MgAg$_2$Bi$_2$ (space group #164); ML-r2SCAN; highest plasma frequency: 5.40 eV